Surrogate-model predictions

Se(i)^+6 in ZrSiO4 (zircon-type) was studied in ML-r2SCAN, where its migration energy equals 2 eV.
Within ML-estimated r2SCAN, W substituting C and migrating via a C vacancy in charge state 0 in SiC (4H) is found to have a migration barrier of 4.99 eV.